Learned estimates of DFT results for known or invented materials (not simulated directly):

Co1 In6 Li4 Se12 Si1 (space group P213) | ML-r²SCAN+rVV10 | estimated bandgap 0.85 eV
AuCu/zinc oxide (10-10) contact | ML-r²SCAN with HSE06 band edges (remark: this method failed a lab check) | n-type SBH 0.38 eV
Cu3 Ir3 La1 P2 Y1 (space group P63/mmc) | ML-r²SCAN | shear elastic modulus 63 GPa
Br6 Ga1 K1 U1 (space group P-31c) | ML-r²SCAN+U | ΔHf -1.48 eV/atom
amorphous Ti59Sc10Si9Cu22 | ML-r²SCAN (remark: a learned potential made the glass) | density (d) 5.02 g/cm^3
(010) Bi3 S6 Tl1 surface (space group Cmc21), from the bulk band edges | ML-HSE | ionisation energy 6.43 eV
Ba5 Sr7 (space group C2/m) | ML-r²SCAN | estimated bandgap 0.00 eV
Mg1 O4 Rb1 Sb1 (space group P21/m) | ML-HSE | ΔHf -1.87 eV/atom
Ge3 La2 Mg1 (space group Pnma) | ML-r²SCAN | bulk modulus K 63 GPa
Al9 Ru2 (space group Fdd2) | ML-r²SCAN | shear elastic modulus 69 GPa
ordered SrSe0.25S0.75 (space group C2/m) | ML-r²SCAN and r²SCAN+rVV10 | high-frequency dielectric constant 4.42
glassy Si23.2Y8.1Ta3.9O58.4N6.5 | ML-r²SCAN (remark: a learned potential made the glass) | estimated bandgap energy with band tails included 3.58 eV
silica(100) (I-42d) with a barium hydride chloride (001) overlayer | ML-r²SCAN+rVV10 with HSE06 band edges | valence band offset (BaHCl relative to SiO2) 3.15 eV
CaAg14Zr (space group P-6m2) | ML-r²SCAN | ΔHf -0.03 eV/atom
TiPt3/AlGaSb2(001) contact | ML-r²SCAN | γ_int 0.16 J/m^2
Na1 S2 Si1 (space group P2/m) | ML-r²SCAN+rVV10 | electron band mass 0.56 m_e
(001) Al1 Ga3 Nb2 Si3 surface (space group Pmmn) | ML-RPBE | RPBE adsorption energy of C 2.59 eV
amorphous Se65Mo19Ga16 oxide | ML-r²SCAN (remark: a learned potential made the glass) | static relative permittivity 9.7
Pt2Ga3/silicon(111) contact, with Se segregated at the interface | ML-r²SCAN with HSE06 band edges (remark: this method failed a lab check) | n-type SBH 0.50 eV
WSe2 (space group P63/mmc), Br on Se's site | ML-r²SCAN+rVV10 with HSE06 band edges (remark: further charges may be stable) | charge-state transition level (1+/0) referenced to the VBM 1.20 eV
glassy AsTeSe (atomic ratio As:Te:Se = 37:36:27) | ML-r²SCAN+D3 (remark: a learned potential made the glass) | estimated energy gap excluding band tails 1.21 eV
amorphous As54Ge12S19Te15 | an ML model of a learned potential | mass per unit volume 4.35 g/cm^3
Au1 Ga1 Te2 (space group P42/m) | ML-r²SCAN+rVV10 | estimated bandgap 1.57 eV
aluminum arsenide/AlxGa1−xN (x = 0.9375) interface on ZnO(0001) | ML-HSE06+SOC (remark: this method failed a lab check) | valence band offset (AlAs relative to Al0.9375Ga0.0625N) 1.10 eV
Cd3 O4 Se7 Zn8 (space group Pm) | ML-r²SCAN | shear elastic modulus 25.0 GPa
Hf3B12Sb3S3O26 (space group P21/c), interstitial As | an ML model of the study of a defect (r²SCAN+rVV10, against HSE06's band edges) (remark: further charges may be stable) | defect formation energy at mid-gap under the most favorable growth conditions 2.85 eV
Ba1 Cu1 Gd1 S1 Se2 (space group P1) | ML-r²SCAN+rVV10 | shear elastic modulus 31.1 GPa
(10-11) Al1 Be1 Ga1 O4 surface (space group R-3) | ML-r²SCAN | ionisation energy 6.74 eV
ruthenium(0001)/thorium dioxide (111) interface | ML-r²SCAN+rVV10 (remark: this method failed a lab check) | reversible work per unit area to separate the interface into two free surfaces 1.38 J/m^2
Ba1 F3 Rb1 (space group Pm-3m), T = 300 K | ML-r²SCAN+U | isotopically pure lattice thermal conductivity 1.42 W m⁻¹ K⁻¹
lithium phosphide (10-10) with a hexagonal molybdenum disulfide (0001) overlayer | ML-r²SCAN+rVV10 with HSE06 band edges | valence band offset (MoS2 relative to Li3P) -0.71 eV
Ag(001) on ScB2(10−11) (aluminium diboride structure) | ML-r²SCAN+rVV10 (remark: this method failed a lab check) | reversible work per unit area to separate the interface into two free surfaces 2.18 J/m^2